Values estimated by a neural network for possibly hypothetical materials (not simulated directly).

Task: estimate the ML-r2SCAN+rVV10 and r2SCAN result for ordered AgGa₀.₅Al₀.₅Se₂ (space group I4̄, No. 82).
Answer: h⁺ polaron binding energy 18.9 meV

Q: What does ML-r²SCAN give for SrAlTaSe5 (space group C2/c)?
A: The h⁺ polaron binding energy is 38 meV.

Q: What does ML-r²SCAN give for Sr2Pr2Sc4S2O9 (space group P21/c)?
A: The h⁺ polaron binding energy is 197 meV.

Task: estimate the ML-r²SCAN result for Ca2TiO4 (space group Fddd).
Answer: h⁺ polaron binding energy 293 meV

Task: estimate the ML-r2SCAN+rVV10 and r2SCAN result for GaTeSe (space group P21/c).
Answer: h⁺ polaron binding energy 14.2 meV

Task: estimate the ML-r2SCAN+rVV10 and r2SCAN result for Rb2Sc6N2Te7 (space group C2/m).
Answer: h⁺ polaron binding energy 32 meV

Q: What does ML-r2SCAN+rVV10 and r2SCAN give for Ca₂MgBiSb (space group Cmc2₁, No. 36)?
A: The h⁺ polaron binding energy is 14.0 meV.

Task: estimate the ML-r²SCAN result for TmWO₄I (space group P1̄, No. 2).
Answer: h⁺ polaron binding energy 158 meV

Q: What does ML-r2SCAN+rVV10 and r2SCAN give for Ba₅MgGa₄SiSe₁₃ (space group Pnma, No. 62)?
A: The h⁺ polaron binding energy is 80 meV.

Task: estimate the ML-r²SCAN result for Rb₂BiN₃ (space group Pnn2, No. 34).
Answer: h⁺ polaron binding energy 85 meV

Task: estimate the ML-r²SCAN result for BaTi₂O₅ (space group P1̄, No. 2).
Answer: h⁺ polaron binding energy 356 meV

Q: What does ML-r2SCAN+rVV10 and r2SCAN give for YPS₄ (space group P1̄, No. 2)?
A: The h⁺ polaron binding energy is 66 meV.

Q: What does ML-r²SCAN give for RaLi3ScO4F2 (space group P4/mmm)?
A: The h⁺ polaron binding energy is 327 meV.

Q: What does ML-r²SCAN give for Be₃Al₂B₄O₁₂ (space group P1, No. 1)?
A: The h⁺ polaron binding energy is 489 meV.

Q: What does ML-r2SCAN+rVV10 and r2SCAN give for CsYZnTe₃ (space group Cmcm, No. 63)?
A: The h⁺ polaron binding energy is 28 meV.

Q: What does ML-r²SCAN give for Na₂LiInP₂ (space group Ibam, No. 72)?
A: The h⁺ polaron binding energy is 44 meV.

Task: estimate the ML-r²SCAN result for Al₂₁In₄Ga₇As₃₂ (space group Cm, No. 8).
Answer: h⁺ polaron binding energy 12.5 meV

Task: estimate the ML-r2SCAN+rVV10 and r2SCAN result for AgY₂NSe₂ (space group I4̄m2, No. 119).
Answer: h⁺ polaron binding energy 47 meV

Q: What does ML-r2SCAN+rVV10 and r2SCAN give for wurtzite-stannite Ag₂HgSnS₄?
A: The h⁺ polaron binding energy is 22.0 meV.

Q: What does ML-r²SCAN give for LiTa3O8 (space group Ibam)?
A: The h⁺ polaron binding energy is 282 meV.

Task: estimate the ML-r²SCAN result for SrMgZrTiN4 (space group P-1).
Answer: h⁺ polaron binding energy 130 meV

Q: What does ML-r²SCAN give for Pd₂Lu₂O₇ (space group Fd3̄m, No. 227)?
A: The h⁺ polaron binding energy is 79 meV.

Task: estimate the ML-r2SCAN+rVV10 and r2SCAN result for BaSn₅Te₆ (space group C2/m, No. 12).
Answer: h⁺ polaron binding energy 6.0 meV

Q: What does ML-r2SCAN+rVV10 and r2SCAN give for In₂Te₂Se (space group Imm2, No. 44)?
A: The h⁺ polaron binding energy is 16.5 meV.

Q: What does ML-r²SCAN give for Ca9Mo2WO18 (space group R3m)?
A: The h⁺ polaron binding energy is 432 meV.

Task: estimate the ML-r²SCAN result for ordered FrCs₀.₅Li₀.₅H₂ (space group P3m1, No. 156).
Answer: h⁺ polaron binding energy 245 meV

Task: estimate the ML-r²SCAN result for YTlP₂HO₇ (space group P1̄, No. 2).
Answer: h⁺ polaron binding energy 354 meV

Task: estimate the ML-r²SCAN result for Cu₃Bi₄Pd₃O₁₂ (space group P4₂/m, No. 84).
Answer: h⁺ polaron binding energy 83 meV

Q: What does ML-r²SCAN give for Pb₃V₂SnO₉ (space group Cm, No. 8)?
A: The h⁺ polaron binding energy is 178 meV.

Task: estimate the ML-r²SCAN result for KSiF₃ (space group Pnma, No. 62).
Answer: h⁺ polaron binding energy 320 meV

Q: What does ML-r2SCAN+rVV10 and r2SCAN give for ordered Ba₀.₂₅Ca₀.₇₅Te (space group P2₁/c, No. 14)?
A: The h⁺ polaron binding energy is 35 meV.